Ru4Pd11 [P-1] by ML-r2SCAN => density of states at the Fermi level 1.09 per eV per atom
Sr3La3Mg6O14 [Fmm2] by ML-r2SCAN => density of states at the Fermi level 0.132 per eV per atom
La3Rh7B2 [I4/mmm] by ML-r2SCAN => density of states at the Fermi level 0.594 per eV per atom
InMo [P21/m] by ML-r2SCAN => density of states at the Fermi level 0.453 per eV per atom
TeRh2Ir [Cmcm] by ML-r2SCAN => density of states at the Fermi level 0.73 per eV per atom
LuMg2 [Imma] by ML-r2SCAN => density of states at the Fermi level 0.76 per eV per atom
Ni2ZnPt [P4/mmm] by ML-r2SCAN => density of states at the Fermi level 0.633 per eV per atom
Ca2NiMg3Sn4 [P-4m2] by ML-r2SCAN => density of states at the Fermi level 0.374 per eV per atom
BaAgZnGa2 [I-4m2] by ML-r2SCAN => density of states at the Fermi level 0.507 per eV per atom
Sr3Mg3Be2Co4 [P4/mbm] by ML-r2SCAN => density of states at the Fermi level 0.430 per eV per atom
ScMgGe [P-62m] by ML-r2SCAN => density of states at the Fermi level 0.310 per eV per atom
Ba2Pt3FeSi4 [P-4m2] by ML-r2SCAN => density of states at the Fermi level 0.473 per eV per atom